triclinic C12H16Hg5Br2N28S2 (No. 2) / ML-r²SCAN + SOC / energy separation of the spin-split valence bands 0.00 meV